## Hf3Pt12Au (P4/mmm)
ML-r2SCAN results
bulk modulus K: 243 GPa